{"compound": "chromium titanium niobium oxide CrTiNbO6", "space_group": "P312", "method": "ML-DFT-HSE06", "estimated bandgap [eV]": 3.4}
{"compound": "NbTe2(20-1) grown on Bi2Te2Se(0001)", "method": "ML-r²SCAN+rVV10", "remark": "this method failed a lab check", "work of separation (WoS) [J/m2]": 0.3}
{"compound": "(In2O3)0.205(GeO2)0.361(SnO2)0.349(ZnO)0.084 glass", "method": "ML-r²SCAN+rVV10", "remark": "a learned potential made the glass", "formation energy E_f [eV atom⁻¹]": -1.7}
{"compound": "fcc Ag", "system": "dilute Ni impurity", "method": "ML-DFT-r2SCAN", "dissolution energy from the elemental solute [eV]": 0.9}
{"compound": "Er2Sb4SO14", "space_group": "P-1", "method": "ML-DFT-r2SCAN", "average electron effective mass [m_0]": 1.3}
{"compound": "zinc molybdenum oxide ZnMo8O10", "space_group": "Cc", "method": "ML-r²SCAN+U", "mh [m_0]": 6}
{"compound": "In0.5Al0.1875Ga0.3125As/Al0.9375In0.0625As on InP(001)", "method": "ML-HSE06 + SOC", "remark": "this method failed a lab check", "barrier height for holes going from the first layer to the second layer [eV]": 0.3}
{"compound": "Ag(111)/CuGaO2(01-12) interface", "method": "ML-r²SCAN+rVV10 with HSE06 band edges", "remark": "this method failed a lab check", "φBn [eV]": 0.8}